Neural-network predictions (not calculations)

When YRhF6 [P-1] (at 300 K) is calculated with ML-r2SCAN meta-GGA, the monoisotopic lattice thermal conductivity is 2.5 W/mK.